# Machine-learning estimates for materials that may not exist

We ran ML-r2SCAN meta-GGA on S at infinite dilution in tetragonal Ga (elemental gallium) [I4/mmm] and found that its ΔH_sol (elemental solute reference) is 0.49 eV.
When a dilute Mn solute in Rh [Fm-3m] is calculated with ML-r2SCAN meta-GGA, the ΔH_sol (elemental solute reference) is -0.84 eV.
When S at infinite dilution in bcc wolfram is calculated with ML-r2SCAN meta-GGA, the ΔH_sol (elemental solute reference) is 2.77 eV.
When Mn at infinite dilution in face-centered cubic elemental barium is calculated with ML-r2SCAN meta-GGA, the ΔH_sol (elemental solute reference) is 0.98 eV.
When Ge at infinite dilution in 3C-metallic silver is calculated with ML-r2SCAN meta-GGA, the ΔH_sol (elemental solute reference) is 0.46 eV.
When V at infinite dilution in cubic Pt (platinum) [Fm3̄m] is calculated with ML-r2SCAN meta-GGA, the ΔH_sol (elemental solute reference) is -2.62 eV.
When Cu at infinite dilution in body-centered cubic columbium is calculated with ML-r2SCAN meta-GGA, the ΔH_sol (elemental solute reference) is 0.46 eV.